Estimated by a model fitted to DFT

When Al diffusing interstitially in zincblende ZnS (F-43m) (q = +3) is calculated with estimated r2SCAN, the migration barrier is 1.55 eV.